Learned estimates of DFT results:

With ML-r²SCAN with hybrid band edges, we obtain for the a-Y$_{0.8}$Hf$_{0.2}$O$_{1.6}$/GaSb interface (remark: a learned potential made the glass; this method failed a lab check) an electron barrier height of 2.16 eV.

With ML-r²SCAN with hybrid band edges, we obtain for the a-La$_{0.9}$Sc$_{0.1}$O$_{1.5}$/GaN interface (remark: a learned potential made the glass; this method failed a lab check) an electron barrier height of 1.72 eV.